ML-r2SCAN gives La2Sc3 in Fdd2 an interband ε2 (1.25 eV) of 38.9.

ML-r2SCAN gives Mg6Ge5N2 in Pmmn an interband ε2 (1.25 eV) of 6.7.